Q: What does ML-r2SCAN meta-GGA give for Au4 Fe2 Pt3 Ti3 Zn1 in Immm, #71?
A: The elastic constant (C33) is 235 GPa.

Task: estimate the ML-r2SCAN meta-GGA result for In2 Ni1 Si2 in C2/m, #12.
Answer: elastic constant (C33) 137 GPa

Task: estimate the ML-r2SCAN meta-GGA result for Pd1 Ru5 in Cmmm, #65.
Answer: elastic constant (C33) 496 GPa

Q: What does ML-r2SCAN meta-GGA give for Ga2 Pt2 Sr1 in P4/nmm, #129?
A: The elastic constant (C33) is 140 GPa.

Task: estimate the ML-r2SCAN meta-GGA result for TaCr2B6 in P6/mmm.
Answer: elastic constant (C33) 410 GPa

Task: estimate the ML-r2SCAN meta-GGA result for In1 Ni1 Tb1 in P6̄2m, #189.
Answer: elastic constant (C33) 104 GPa

Task: estimate the ML-r2SCAN meta-GGA result for Al4 O9 Zn1 in P1̄, #2.
Answer: elastic constant (C33) 281 GPa

Task: estimate the ML-r2SCAN meta-GGA result for K1 Se8 Zr5 in C2/m, #12.
Answer: elastic constant (C33) 88 GPa

Q: What does ML-r2SCAN meta-GGA give for Mg8 Po1 in I4/mmm, #139?
A: The elastic constant (C33) is 56 GPa.

Q: What does ML-r²SCAN+rVV10 give for Ba2 Se3 Y1 in C2/m, #12?
A: The elastic constant (C33) is 82 GPa.

Task: estimate the ML-r2SCAN meta-GGA result for Ba2 C1 Fe1 Pt1 in P4/mmm, #123.
Answer: elastic constant (C33) 209 GPa

Q: What does ML-r2SCAN meta-GGA give for Li1 Nd2 O6 Rh1 in P2₁/c, #14?
A: The elastic constant (C33) is 207 GPa.

Task: estimate the ML-r2SCAN meta-GGA result for B6 Hf2 Ni3 in Cmmm, #65.
Answer: elastic constant (C33) 480 GPa

Q: What does ML-r2SCAN meta-GGA give for Al4 La1 Li2 Si1 in P4/nmm, #129?
A: The elastic constant (C33) is 110 GPa.

Q: What does ML-r²SCAN+U give for Cr3 Cs2 F14 Ra1 in P1̄, #2?
A: The elastic constant (C33) is 51 GPa.

Q: What does ML-r2SCAN meta-GGA give for La2PdPt3Ge4 in P-4m2?
A: The elastic constant (C33) is 188 GPa.

Task: estimate the ML-r²SCAN+rVV10 result for Fe6 P1 Te5 in C2/m, #12.
Answer: elastic constant (C33) 66 GPa

Q: What does ML-r2SCAN meta-GGA give for Pt2 Rh1 V5 in P4̄m2, #115?
A: The elastic constant (C33) is 421 GPa.

Q: What does ML-r2SCAN meta-GGA give for Zr2Ni2Cu2InAl in P-4m2?
A: The elastic constant (C33) is 199 GPa.

Task: estimate the ML-r²SCAN+U result for Mo1 O5 Si1 Zn1 in P1̄, #2.
Answer: elastic constant (C33) 236 GPa

Task: estimate the ML-r2SCAN meta-GGA result for Al1 Cu1 Zn1 in I4mm, #107.
Answer: elastic constant (C33) 162 GPa

Q: What does ML-r2SCAN meta-GGA give for Cu2 Mg3 Rh1 in P4/mmm, #123?
A: The elastic constant (C33) is 113 GPa.

Task: estimate the ML-r2SCAN meta-GGA result for La4 Mg1 Zn5 in P4/mmm, #123.
Answer: elastic constant (C33) 70 GPa

Q: What does ML-r2SCAN meta-GGA give for Co1 Ge1 La2 in P6₃/mmc, #194?
A: The elastic constant (C33) is 53 GPa.